# Predictions of a model fitted to DFT (not calculations)

Calculations on BaV4Ag2Pd6S18 [P-3m1, #164] (temp. 300 K) with ML-r2SCAN+rVV10 yield a lattice thermal conductivity κ_L of 0.83 W m-1 K-1.
Calculations on Ba2GeTe3 [I4/m, #87] (temp. 300 K) with ML-r2SCAN+rVV10 yield a lattice thermal conductivity κ_L of 0.72 W m-1 K-1.
Calculations on Ba3SrMnO6 [R-3c, #167] (temp. 300 K) with ML-DFT (r2SCAN) yield a lattice thermal conductivity κ_L of 4.6 W m-1 K-1.
With ML-DFT (r2SCAN), we obtain for barium dysprosium niobate (Ba2DyNbO6) [P21/c, #14] (temp. 300 K) a lattice thermal conductivity κ_L of 1.83 W m-1 K-1.
With ML-r2SCAN+rVV10, we obtain for Sn3GeS6 [P21/m] (at 300 K) a lattice thermal conductivity κ_L of 1.13 W m-1 K-1.
Calculations on Lu3AsO6 [Cmc21, #36] (temp. 300 K) with ML-DFT (r2SCAN) yield a lattice thermal conductivity κ_L of 3.22 W m-1 K-1.
Calculations on Tb2Zn(SO4)2(TeO3)2 [P-1] (at 300 K) with ML-DFT (r2SCAN) yield a lattice thermal conductivity κ_L of 1.56 W m-1 K-1.
Calculations on Au3F8 [P21/c] (at 300 K) with ML-DFT (r2SCAN) yield a lattice thermal conductivity κ_L of 1.50 W m-1 K-1.